ML estimates (not first-principles results)

ML-HSE06+SOC gives the interface of Al₀.₁₂₅Ga₀.₈₇₅As₀.₈₇₅P₀.₁₂₅ with Al₀.₆₂₅Ga₀.₃₇₅As₀.₃₇₅Sb₀.₆₂₅ (substrate: InP(001)) (remark: this method failed a lab check) an electron barrier from Al₀.₁₂₅Ga₀.₈₇₅As₀.₈₇₅P₀.₁₂₅ into Al₀.₆₂₅Ga₀.₃₇₅As₀.₃₇₅Sb₀.₆₂₅ of 0.66 eV.